Estimated by a model fitted to DFT

At the ML-estimated HSE06 level, the C_O-Fe_Al associate in α-Al2O3 (#167) shows a pair binding energy ((C_O-Fe_Al)^+ formed from C_O^+ + Fe_Al^0, positive = bound) of 1.81 eV.
At the surrogate HSE06 level, Fe on Be's site next to S on O's site in wurtzite BeO (P63mc) shows a pair binding energy ((Fe_Be-S_O)^- formed from Fe_Be^- + S_O^0, positive = bound) of 0.87 eV.
At the estimated HSE06 level, the Al_Y-Ba_Y associate in C-type Y2O3 shows a pair binding energy (n-type limit, EF = Ec, positive = bound) of 0.17 eV.
At the ML-HSE06 level, the As_N-Cr_i associate in wurtzite GaN (#186) shows a pair binding energy (EF = Ev + Eg/2, positive = bound) of 0.43 eV.